Machine-learning estimates, not calculations

Within surrogate r2SCAN+rVV10, the Ti (0001)–C49-type HfSi2 (101) interface (remark: this method has passed no lab check, and failed one on pairs that react) is found to have a W_sep of 4.34 J/m^2.